ML estimates for real and hypothetical materials (not first-principles results).

ML-DFT-r2SCAN run on Th3P4-type Th₃As₄ finished: largest piezoelectric shear constant d = 7.9 pC/N
ML-DFT-r2SCAN run on silver tricyanomethanide (AgC₄N₃) (P-1) finished: longitudinal wave speed cL = 3.02 km s⁻¹
ML-r2SCAN+rVV10 run on TaBi (Pmma) finished: intensity reflection coefficient at 633 nm = 51.9 %
ML-DFT-r2SCAN run on Sc₂In₅Zn (Amm2) finished: intensity reflection coefficient at 650 nm = 68.1 %
ML-DFT-r2SCAN run on Sr₃B₂N₄ (P2₁2₁2₁) finished: longitudinal wave speed cL = 5.27 km s⁻¹
ML-DFT-r2SCAN run on Li3YPt2 (P-3m1) finished: absorption cross section per unit volume of a small sphere in water from 700 to 1350 nm = 5.38 μm²/μm³
ML-DFT-r2SCAN run on Cs2Ag3IrO6 (P4mm) finished: saturation magnetic polarisation Js = 0.015 T
ML-DFT-r2SCAN run on Fe₃Pd₈ (C2/m) finished: maximum Drude plasma frequency = 4.77 eV
ML-r2SCAN + SOC run on Li₃(MoO₃)(OH) (P2₁/m) finished: conduction band spin splitting parameter αc = 0.0000 eV Å
ML-DFT-r2SCAN run on Tb₃Ir₃O₁₁ (Pn-3), neutral Va_{O}, oxygen chemical potential at its upper limit finished: unrelaxed formation energy E_f = 4.05 eV
ML-DFT-HSE06 run on BaAgFeF₆ (P312) finished: normal-incidence reflectivity from ε∞ = 0.0402
ML-DFT-r2SCAN run on Ta₃Ru₄ (I4/mmm) finished: θD = 331 K